* P6<sub>3</sub>/mmc Cd(0001) on top of P-62m Pd<sub>2</sub>Ge(10-10): ML-r²SCAN+rVV10 (remark: this method failed a lab check) work of separation 1.99 J/m²
* P4/nmm SnO(001) on top of F-43m BAs(110): ML-r²SCAN+rVV10 (remark: this method failed a lab check) work of separation 0.58 J/m²
* Fm-3m LaH2(111) on Fm-3m NaF(100), fit 2: ML-r²SCAN+rVV10 (remark: this method failed a lab check) work of separation 0.34 J/m²
* Fm-3m SrO(100) on I4/mcm Hf2Si(101): ML-r²SCAN+rVV10 (remark: this method failed a lab check) work of separation 1.45 J/m²
* P4mm BaTiO<sub>3</sub>(110) on top of P-3m1 Cs<sub>2</sub>PtC<sub>2</sub>(10-10): ML-r²SCAN+rVV10 (remark: this method failed a lab check) work of separation 0.39 J/m²
* Pnma MoO3(100) on P4/nmm ThOS(001): ML-r²SCAN+rVV10 (remark: this method failed a lab check) work of separation 0.39 J/m²
* Im-3m K(100) on top of I4/mmm TiAl<sub>3</sub>(001): ML-r²SCAN+rVV10 (remark: this method failed a lab check) work of separation 0.84 J/m²
* Pmn2<sub>1</sub> AgCu<sub>2</sub>PS<sub>4</sub>(010) on top of P6<sub>3</sub>mc ZnO(11-20): ML-r²SCAN+rVV10 (remark: this method failed a lab check) work of separation 0.67 J/m²
* Pm-3m RbCaF<sub>3</sub>(100) on top of Fd-3m Ge(100), coincidence cell 3: ML-r²SCAN+rVV10 (remark: this method failed a lab check) work of separation 0.48 J/m²
* Fm-3m CdO(100) on I-42d AgGaTe2(110): ML-r²SCAN+rVV10 (remark: this method failed a lab check) work of separation 0.64 J/m²
* P6/mmm LaZn<sub>5</sub>(10-10) on top of P-3m1 CaI<sub>2</sub>(0001): ML-r²SCAN+rVV10 (remark: this method failed a lab check) work of separation 0.32 J/m²
* Fm-3m PtSn<sub>2</sub>(110) on top of R-3m YOF(01-12): ML-r²SCAN+rVV10 (remark: this method failed a lab check) work of separation 0.46 J/m²
* Fm-3m BaF<sub>2</sub>(110) on top of R-3m Bi<sub>2</sub>Te<sub>3</sub>(0001), coincidence cell 2: ML-r²SCAN+rVV10 (remark: this method failed a lab check) work of separation 0.22 J/m²
* Cmcm FeAl<sub>6</sub>(001) on top of R-3m NaInS<sub>2</sub>(10-14): ML-r²SCAN+rVV10 (remark: this method failed a lab check) work of separation 1.10 J/m²
* I4<sub>1</sub>/a SrMoO<sub>4</sub>(001) on top of Fddd BaAu<sub>2</sub>P<sub>4</sub>(001): ML-r²SCAN+rVV10 (remark: this method failed a lab check) work of separation 0.57 J/m²
* Fm-3m Cu(111) on top of P-3m1 La<sub>2</sub>O<sub>2</sub>S(0001): ML-r²SCAN+rVV10 (remark: this method failed a lab check) work of separation 1.01 J/m²
* F-43m GaP(100) on top of P6<sub>3</sub>/mmc V<sub>2</sub>AlC(0001): ML-r²SCAN+rVV10 (remark: this method failed a lab check) work of separation 3.95 J/m²
* R-3m Y<sub>2</sub>C(0001) on top of P6<sub>3</sub>/mmc Nb<sub>4</sub>AlC<sub>3</sub>(0001): ML-r²SCAN+rVV10 (remark: this method failed a lab check) work of separation 2.99 J/m²
* P6<sub>3</sub>/mmc Be(0001) on top of P6<sub>3</sub>/mmc NiSb(0001), coincidence cell 4: ML-r²SCAN+rVV10 (remark: this method failed a lab check) work of separation 3.21 J/m²
* Fd-3m YNi<sub>2</sub>(100) on top of Fd-3m MgSc<sub>2</sub>S<sub>4</sub>(100): ML-r²SCAN+rVV10 (remark: this method failed a lab check) work of separation 2.25 J/m²
* C2/c PrNbO<sub>4</sub>(22-1) on top of Fm-3m BaTe(100): ML-r²SCAN+rVV10 (remark: this method failed a lab check) work of separation 0.75 J/m²
* Fm-3m RbF(100) on top of C2/m As<sub>2</sub>Te<sub>3</sub>(001): ML-r²SCAN+rVV10 (remark: this method failed a lab check) work of separation 0.18 J/m²
* Im-3m Nb(100) on top of Pnma SrZnO<sub>2</sub>(001): ML-r²SCAN+rVV10 (remark: this method failed a lab check) work of separation 2.41 J/m²
* P6<sub>3</sub>/mmc Dy(10-10) on top of Pnma SrSnO<sub>3</sub>(010): ML-r²SCAN+rVV10 (remark: this method failed a lab check) work of separation 4.97 J/m²
* Pm-3n V3Sb(110) on R-3m LiCoO2(0001): ML-r²SCAN+rVV10 (remark: this method failed a lab check) work of separation 3.07 J/m²
* Fd-3m MgAl<sub>2</sub>O<sub>4</sub>(100) on top of Fd-3m Ge(110): ML-r²SCAN+rVV10 (remark: this method failed a lab check) work of separation 1.62 J/m²
* I4/mmm Ca<sub>4</sub>Bi<sub>2</sub>O(001) on top of P4/nmm TmOI(001): ML-r²SCAN+rVV10 (remark: this method failed a lab check) work of separation 0.29 J/m²
* P-3m1 PtTe<sub>2</sub>(0001) on top of Fm-3m LaMg<sub>3</sub>(100): ML-r²SCAN+rVV10 (remark: this method failed a lab check) work of separation 1.47 J/m²
* Fm-3m RbCl(100) on top of R3m MoS<sub>2</sub>(0001): ML-r²SCAN+rVV10 (remark: this method failed a lab check) work of separation 0.23 J/m²
* I4mm Pb<sub>2</sub>ZrTiO<sub>6</sub>(100) [perovskite (110)] on top of Fm-3m NaF(100): ML-r²SCAN+rVV10 (remark: this method failed a lab check) work of separation 0.69 J/m²
* P4<sub>2</sub>/mnm MoO<sub>2</sub>(100) on top of P-4m2 HgCdTe<sub>2</sub>(100) [zincblende (110)]: ML-r²SCAN+rVV10 (remark: this method failed a lab check) work of separation 0.32 J/m²
* Pm-3m SrMnO3(111) on I4/mmm Sr3Ti2O7(001): ML-r²SCAN+rVV10 (remark: this method failed a lab check) work of separation 1.87 J/m²